Calculated results with some random noise added

crystal & symmetry & case & functional & remark & result \\
\hline
monoclinic ZrO2 & P21/c & Cl on O's site next to interstitial H & approximate HSE06 & - & pair binding energy for a Fermi level at the conduction band's bottom 0.55 eV \\
bulk 2H-MoS2 & - & substitutional Cl on the S site directly beside the W_Mo substitutional defect & approximate HSE06 & - & binding energy at E_F = the valence band's top -0.01 eV \\
wurtzite GaN & - & first-neighbour pair formed by Mg at a site normally held by Ga and substitutional As on the N site & approximate HSE06 & As_N–Mg_Ga can rearrange into a lower defect & reaction energy gain for As_N(+1) + Mg_Ga(-1) → As_N–Mg_Ga(0) 0.83 eV \\
fluorite CaF2 & - & one Na atom in place of a host Ca atom and a single Ca vacancy on neighbouring sites & approximate HSE06 & the host may rearrange around Na_Ca–v_Ca(0); the host may rearrange around v_Ca(0) & neutral-state association energy 0.69 eV \\
diamond-cubic Ge & Fd-3m & B substituting for Ge beside B replacing a Ge atom & approximate HSE06 & - & binding energy for B_Ge(-1) + B_Ge(-1) → B_Ge–B_Ge(-2) -0.78 eV \\
polar orthorhombic HfO2 & - & Sc on Hf's site next to Sr on Hf's site & approximate HSE06 & - & fixed-charge binding energy (q = -1) 0.54 eV \\
bulk hexagonal BN & - & B_N-Si_B pair & approximate HSE06 & - & pair binding energy at total charge +1 0.65 eV \\
rhombohedral LaAlO3 & - & Ca on La's site next to Ca on La's site & approximate HSE06 & - & pair binding energy (Ca_La(-1) + Ca_La(-1) → Ca_La–Ca_La(-2)) -0.15 eV \\